Output of a DFT surrogate for real and hypothetical materials

Q: What does ML-hybrid DFT (HSE06) give for Eu on Tm's site in Ni3TmO7 (P-1) (remark: further charges may be stable; 4f levels left out)?
A: The transition level above valence band (+1/0) is 0.4 eV.

Task: estimate the ML-r2SCAN+rVV10 with HSE06 band edges result for a Te_i center in ordered ZnTe0.75Se0.25 (P-43m) (remark: further charges may be stable).
Answer: transition level above valence band (+1/0) 0.3 eV

Task: estimate the ML-r2SCAN with HSE06 band edges result for a Vac_V center in magnesium pyrovanadate (C2/c) (remark: further charges may be stable).
Answer: transition level above valence band (+1/0) 1.8 eV

Q: What does ML-r2SCAN+rVV10 with HSE06 band edges give for a Te_i center in ordered ZnTe0.5S0.5 (R3m) (remark: further charges may be stable)?
A: The transition level above valence band (+1/0) is 0.1 eV.

Q: What does ML-hybrid DFT (HSE06) give for a Sb_i center in MoSb2O6 (Aea2) (remark: further charges may be stable)?
A: The transition level above valence band (+1/0) is 2.2 eV.

Q: What does ML-r2SCAN with HSE06 band edges give for a Nb_Pt center in Pt3Nb2Se8 (Pbam) (remark: further charges may be stable)?
A: The transition level above valence band (+1/0) is 0.9 eV.

Task: estimate the ML-DD-RSH-CAM result for a Se_O center in CrMgBO4 (Pnma) (remark: further charges may be stable).
Answer: transition level above valence band (+1/0) 2.2 eV

Q: What does ML-hybrid DFT (HSE06) give for a Ti_Li center in TiLi8O6 (P6_3cm) (remark: further charges may be stable)?
A: The transition level above valence band (+1/0) is 4.7 eV.

Task: estimate the ML-hybrid DFT (HSE06) result for a Cl_Se center in BAsPSe5 (I222) (remark: further charges may be stable).
Answer: transition level above valence band (+1/0) 1.0 eV

Q: What does ML-hybrid DFT (HSE06) give for an O_i center in gallium arsenate (Cmcm) (remark: further charges may be stable)?
A: The transition level above valence band (+1/0) is 1.7 eV.

Task: estimate the ML-DD-RSH-CAM result for a V_O center in NbGdSr2O6 (Pc) (remark: further charges may be stable).
Answer: transition level above valence band (+1/0) 5.2 eV

Q: What does ML-hybrid DFT (HSE06) give for an I_O center in scandium molybdate (Pba2) (remark: further charges may be stable)?
A: The transition level above valence band (+1/0) is 3.9 eV.

Q: What does ML-hybrid DFT (HSE06) give for a V_Re center in AlIr2ReY4CaH24 (P3m1) (remark: further charges may be stable)?
A: The transition level above valence band (+1/0) is 2.1 eV.

Q: What does ML-DD-RSH-CAM give for a F_Te center in K3TeBr (Pm-3m) (remark: further charges may be stable)?
A: The transition level above valence band (+1/0) is 3.0 eV.

Q: What does ML-r2SCAN with HSE06 band edges give for a Ba_Rb center in Rb2AgAsO4 (I-42m) (remark: further charges may be stable)?
A: The transition level above valence band (+1/0) is 3.1 eV.

Task: estimate the ML-r2SCAN with HSE06 band edges result for a P_i center in Cd7P10 (Fdd2) (remark: further charges may be stable).
Answer: transition level above valence band (+1/0) 1.0 eV

Task: estimate the ML-hybrid DFT (HSE06) result for an O_i center in Ta3LiO8 (C2/c) (remark: further charges may be stable).
Answer: transition level above valence band (+1/0) 1.7 eV

Task: estimate the ML-r2SCAN with HSE06 band edges result for Sn on Hf's site in Hf7ZrO16 (P-1) (remark: further charges may be stable).
Answer: transition level above valence band (+1/0) 0.5 eV

Task: estimate the ML-hybrid DFT (HSE06) result for interstitial Mo in Ac2MoO6 (I41/acd) (remark: further charges may be stable).
Answer: transition level above valence band (+1/0) 3.2 eV

Q: What does ML-hybrid DFT (HSE06) give for a Sn_Ga center in AlGaO3 (C2/m) (remark: further charges may be stable)?
A: The transition level above valence band (+1/0) is 4.7 eV.

Q: What does ML-r2SCAN with HSE06 band edges give for a F_O center in CrCO3 (Pnma) (remark: further charges may be stable)?
A: The transition level above valence band (+1/0) is 1.8 eV.

Q: What does ML-hybrid DFT (HSE06) give for a Mg_Ga center in Mo2GaKO8 (C2/m) (remark: further charges may be stable)?
A: The transition level above valence band (+1/0) is 0.5 eV.

Task: estimate the ML-hybrid DFT (HSE06) result for an O_i center in strontium metasilicate (C2/c) (remark: further charges may be stable).
Answer: transition level above valence band (+1/0) 0.8 eV

Task: estimate the ML-hybrid DFT (HSE06) result for a Si_Ga center in Ga2SrP2 (P2_1/c) (remark: further charges may be stable).
Answer: transition level above valence band (+1/0) 1.7 eV

Task: estimate the ML-r2SCAN with HSE06 band edges result for a V_As center in Mg2AsF (I4_1/amd) (remark: further charges may be stable).
Answer: transition level above valence band (+1/0) 2.1 eV

Task: estimate the ML-r2SCAN with HSE06 band edges result for a V_N center in gallium nitride (P6_3mc) (remark: further charges may be stable).
Answer: transition level above valence band (+1/0) 3.0 eV

Q: What does ML-hybrid DFT (HSE06) give for a Cl_O center in AuAgBa4O6 (Cmcm) (remark: further charges may be stable)?
A: The transition level above valence band (+1/0) is 1.9 eV.

Q: What does ML-r2SCAN+rVV10 with HSE06 band edges give for Al vacancy in Ba17Al2B8Se32 (R-3c) (remark: further charges may be stable)?
A: The transition level above valence band (+1/0) is 0.7 eV.

Q: What does ML-hybrid DFT (HSE06) give for F on Se's site in Tl3BSe3 (P21/m) (remark: further charges may be stable)?
A: The transition level above valence band (+1/0) is 1.2 eV.

Q: What does ML-r2SCAN+rVV10 with HSE06 band edges give for a Fe_Cd center in ZnCd2Se2S (Cmc2_1) (remark: further charges may be stable)?
A: The transition level above valence band (+1/0) is 0.7 eV.

Task: estimate the ML-hybrid DFT (HSE06) result for a Te_Ni center in NiMgTe2 (I-42d) (remark: further charges may be stable).
Answer: transition level above valence band (+1/0) 0.5 eV

Q: What does ML-r2SCAN with HSE06 band edges give for Cl on S's site in Li7TaS6 (Pc) (remark: further charges may be stable)?
A: The transition level above valence band (+1/0) is 2.8 eV.